formula & space group & case & method & remark & result \\
\hline
TaN(10-10) [P-6m2] on cuprite Cu2O(110) & - & - & ML-r2SCAN+rVV10 with HSE06 band edges & this method failed a lab check & electron barrier 1.21 eV \\
Ag3HgI3 & C2/m & (100) surface & ML-r2SCAN+rVV10 & - & surface energy 0.16 J/m² \\
Pb(111) on LaInO3(001) (orthorhombic perovskite structure) & - & - & ML-r2SCAN+rVV10 with HSE06 band edges & - & electron barrier 1.46 eV \\
CaNb4Se8 & C2/m & (31-1) surface & ML-BEEF-vdW, on RPBE's structures & - & adsorption energy of O by BEEF-vdW -0.16 eV \\
GaSc3O6 & Ia-3 & Sc vacancy defect & ML-HSE06 & further charges may be stable & transition level above valence band (+1/0) 1.20 eV \\
GaSb24As7S48 & Cm & (021) surface, from the bulk band edges & ML-r2SCAN+rVV10 & - & ionization potential 5.73 eV \\
BaGaBi3 & Pmn2_1 & - & ML-r2SCAN & - & bulk modulus 31.1 GPa \\
TbAs3Te6 & P2_1/m & - & ML-r2SCAN & - & shear modulus 10.9 GPa \\
Sr16Hf7PoO32 & P2/m & - & ML-PBE0 & - & estimated band gap 4.45 eV \\
Ge2MoO6 & I2_13 & - & ML-r2SCAN+U+rVV10 & - & estimated band gap 2.05 eV \\
Sc2S3 & P-1 & Rh substitutional on Sc & ML-HSE06 & further charges may be stable & transition level above valence band (+1/0) 0.21 eV \\
Rh4GaFe3 & P-4m2 & (001) surface & ML-r2SCAN & - & surface energy 2.28 J/m² \\
Ti4CoAu & P4/mmm & - & ML-r2SCAN & without LO-TO splitting & highest zone-center phonon frequency 327 cm⁻¹ \\
amorphous Ge46Si11Te43 & - & - & ML-r2SCAN+D3 & a learned potential made the glass & formation energy 0.08 eV/atom \\
orthorhombic VB(010) on cubic NaBr(100) & - & - & ML-r2SCAN+rVV10 with HSE06 band edges & this method failed a lab check & electron barrier 0.56 eV \\
WFeIr6 & P4/mmm & - & ML-r2SCAN & - & bulk modulus 339 GPa \\